Output of a DFT surrogate (not simulated directly):

Calculations on the (01-12) surface of Cs3K3H12PtRh (R-3) (from the bulk band edges) with ML-r²SCAN yield a valence band maximum below the vacuum level of 2.81 eV.
Calculations on In$_x$Al$_{1-x}$As (x = 0.6875)/In$_{0.1875}$Al$_{0.8125}$As$_{0.4375}$Sb$_{0.5625}$, strained to In$_{0.8125}$Al$_{0.1875}$As (001) with ML-HSE06 + spin-orbit coupling (remark: this method failed a lab check) yield a VBO (In$_{0.6875}$Al$_{0.3125}$As − In$_{0.1875}$Al$_{0.8125}$As$_{0.4375}$Sb$_{0.5625}$) of -0.21 eV.
With ML-r²SCAN, we obtain for orthorhombic BaSc$_2$BeO$_5$ (Pnma) (at 300 K) an isotopically pure κ$_{ph}$ of 4.9 W m-1 K-1.
With ML-HSE06, we obtain for O-site F (FO) in rhombohedral ZnGeO$_3$ (R3c) (remark: further charges may be stable) a (+/0) defect level above the top of the valence band of 3.69 eV.
Calculations on a PtGe$_2$(110)/Sc$_2$Se$_3$(001) stack with ML-r²SCAN+rVV10 with HSE06 band edges (remark: this method failed a lab check) yield an electron injection barrier of 0.35 eV.
Calculations on tetragonal Cs$_2$GaMnN$_4$ (I$\bar{4}$) with ML-HSE06 yield a predicted band-gap energy of 1.06 eV.
Calculations on tetragonal Zn$_2$SiTe$_4$ (I$\bar{4}$2m) with ML-r²SCAN+rVV10 yield a hole effective mass m$_p$* of 0.54 m_0.
Calculations on rhombohedral Ca$_{14}$Sc$_2$TaGe$_6$O$_{32}$ (R$\bar{3}$m) with ML-r²SCAN yield a predicted band-gap energy of 0.00 eV.
With ML-r²SCAN+rVV10, we obtain for rhombohedral Y$_{15}$AlZr$_{16}$O$_{56}$ (R$\bar{3}$m) a predicted band-gap energy of 3.26 eV.
Calculations on a film of a-Sn$_{0.8}$Sc$_{0.2}$O$_{1.38}$N$_{0.35}$ on GaN with ML-r²SCAN with hybrid band edges (remark: a learned potential made the glass; this method failed a lab check) yield a conduction band offset (Sn$_{0.8}$Sc$_{0.2}$O$_{1.38}$N$_{0.35}$ relative to GaN) of -0.66 eV.
Calculations on an isolated Bi solute atom in body-centered cubic Al with ML-r²SCAN yield a heat of solution ΔH$_{sol}$ from the pure element of 1.87 eV.
With ML-r²SCAN+rVV10, we obtain for amorphous Bi72Mg18Al10 oxide (remark: a learned potential made the glass) a mass per unit volume of 7.48 g/cc.
Calculations on cubic Zn$_2$MnTiO$_6$ (Fm$\bar{3}$m) with ML-r²SCAN+U and HSE06 yield a static dielectric constant κ of 63.9.
With ML-r²SCAN, we obtain for rhombohedral Sc$_8$RhMo$_9$B$_{36}$ (R$\bar{3}$m) a K$_0$ of 259 GPa.
With ML-r²SCAN, we obtain for tetragonal La$_5$Zr$_3$N$_8$ (P4/mmm) a K$_0$ of 158 GPa.
With ML-HSE06, we obtain for the (010) surface of CsAsS6 (Pmn21) (from the bulk band edges) a valence band maximum below the vacuum level of 6.02 eV.